Values estimated by a neural network for materials that may not exist:

At the ML-r2SCAN with HSE06 band edges level, ScAg4 on Si(110) (remark: this method failed a lab check) shows an electron Schottky barrier of 0.38 eV.
According to ML-r2SCAN with HSE06 band edges, the Ti2Ga/Si(100) contact (remark: this method failed a lab check) has an electron Schottky barrier of 0.30 eV.